Machine-learning estimates, not calculations

Compound, Method, Remark, W_sep [J/m²]
P63/mmc Ti2AlC (0001) deposited on I-42m Cu2WS4 (001), surrogate r²SCAN+rVV10, this method failed a lab check: work of separation, 2.7
Fd-3m YPt2 (111) deposited on Fm-3m KBr (110), surrogate r²SCAN+rVV10, this method failed a lab check: work of separation, 0.6
Cmcm La3TaO7 (100) deposited on Pnma NaMgF3 (101), surrogate r²SCAN+rVV10, -, 0.8
Fm-3m Rh (111) deposited on P42/nmc ZrO2 (100), surrogate r²SCAN+rVV10, this method failed a lab check: work of separation, 1.6
Pnma Ru2Si(001) on Cmcm TiSi2(021), surrogate r²SCAN+rVV10, -, 4.2
P42/mnm MoO2 (100) deposited on Im-3m Fe (110), surrogate r²SCAN+rVV10, -, 2.6
Fm-3m Ag (111) deposited on P63/mmc CuAlO2 (11-20), surrogate r²SCAN+rVV10, this method failed a lab check: work of separation, 1
P63/mcm Nb5N6(0001) on Fd-3m Si(111), surrogate r²SCAN+rVV10, this method failed a lab check: work of separation, 2.5
I4/mmm TiAl3(001) on P-4m2 InGaSb2(100) [zincblende (110)], surrogate r²SCAN+rVV10, this method failed a lab check: work of separation, 1.9
Fm-3m Ac(111) on F-43m InP(111)B, surrogate r²SCAN+rVV10, this method failed a lab check: work of separation, 2.4
CuAu (101) bonded to HfC (110) (rock salt structure), surrogate r²SCAN+rVV10, "this method has passed no lab check, and failed one on pairs that react", 3.6
Fd-3m LiZn(100) on Fd-3m C(111), surrogate r²SCAN+rVV10, this method failed a lab check: work of separation, 3.4